Surrogate-model predictions

When the orthorhombic Pb₃O₄ (110)/trigonal La₂O₂S (0001) interface is calculated with surrogate r2SCAN+rVV10, the work of separation W_sep is 0.6 J/m2. We ran surrogate r2SCAN+rVV10 on the tetragonal AgAlSe₂ (101)/cubic RuTe₂ (110) interface and found that its work of separation W_sep is 0.7 J/m2. When the cubic PtSn₂ (110)/cubic KZnF₃ (110) interface is calculated with surrogate r2SCAN+rVV10 (remark: this method failed a lab check: work of separation), the work of separation W_sep is 0.4 J/m2. We ran surrogate r2SCAN+rVV10 on Cmcm BaPd(010) on Fm-3m PbS(110) (remark: this method failed a lab check: work of separation) and found that its work of separation W_sep is 1 J/m2. We ran surrogate r2SCAN+rVV10 on the bcc Cs (100)/hexagonal TiB₂ (101̄1) interface and found that its work of separation W_sep is 0.8 J/m2. When the rutile-type IrO₂ (100)/orthorhombic In₄Te₃ (010) interface is calculated with surrogate r2SCAN+rVV10 (remark: this method failed a lab check: work of separation), the work of separation W_sep is 1.5 J/m2. When I4/mcm Hf2Si(101) on C2/c Ta2O5(110) is calculated with surrogate r2SCAN+rVV10 (remark: this method failed a lab check: work of separation), the work of separation W_sep is 2.1 J/m2. When P6222 TaGe2(10-10) on Pbcn Rh2S3(010) is calculated with surrogate r2SCAN+rVV10 (remark: this method failed a lab check: work of separation), the work of separation W_sep is 2.5 J/m2. We ran surrogate r2SCAN+rVV10 on Im-3m W(110) on R-3c Fe2O3(01-12) (remark: this method failed a lab check: work of separation) and found that its work of separation W_sep is 2.6 J/m2. We ran surrogate r2SCAN+rVV10 on a film of Zr (0001) on YF₃ (001) (β-YF3 structure) (remark: this method failed a lab check: a work of adhesion's change between two substrates) and found that its work of separation W_sep is 1.4 J/m2. When the tetragonal Mo₃B₂ (201)/rhombohedral RbHoO₂ (101̄4) interface is calculated with surrogate r2SCAN+rVV10 (remark: this method failed a lab check: work of separation), the work of separation W_sep is 1.2 J/m2. We ran surrogate r2SCAN+rVV10 on P213 PtAl(110) on Pm-3n V3Sb(110) and found that its work of separation W_sep is 5 J/m2. When the hexagonal MnAs (101̄0)/hexagonal MoN (101̄1) interface is calculated with surrogate r2SCAN+rVV10, the work of separation W_sep is 2 J/m2. When the 413 MAX phase AlTi₄N₃ (0001)/yellow TlI (001) interface is calculated with surrogate r2SCAN+rVV10 (remark: this method failed a lab check: work of separation), the work of separation W_sep is 1.4 J/m2. We ran surrogate r2SCAN+rVV10 on the orthorhombic FeB (210)/tetragonal Sr₂Nb₅O₉ (001) interface and found that its work of separation W_sep is 1.7 J/m2. When the cubic NbC (100)/full-Heusler Co₂FeAl (110) interface is calculated with surrogate r2SCAN+rVV10, the work of separation W_sep is 2.8 J/m2.